Calculated results with some random noise added

With approximate HSE06, we obtain for O vacancy in hexagonal La2O3 a location of ε(0/-2) above the valence band edge of 5.21 eV.
Calculations on the C_O-Si_Hf pair in monoclinic HfO2 with approximate HSE06 yield a ε(+4/+3) − E_V of 2.99 eV.
Calculations on a complex of lanthanum replacing an aluminum atom and a H_i interstitial in α-Al2O3 (space group R-3c) with approximate HSE06 (remark: the host may rearrange around La_Al–H_i(+3)) yield a transition level above valence band (+3/+2) of -0.06 eV.
Calculations on the 1NN complex of the Hf_Al substitutional defect with Si substituting for Al in w-AlN with approximate HSE06 yield a transition level above valence band (0/-1) of 5.49 eV.